crystal, space group, case, functional, remark, result
β-(InxGa1−x)2O3 (x = 0.25)/β-Al0.75In0.5Ga0.75O3 on a (−201) β-Al0.5Ga1.5O3 substrate, -, -, an ML model of a dielectric-dependent hybrid+SOC, this method failed a lab check, valence band discontinuity ΔEv (positive if higher in the first layer) 0.04 eV
LiCaMg2, P-3, (10-12) surface, ML-r²SCAN, -, WF 3.10 eV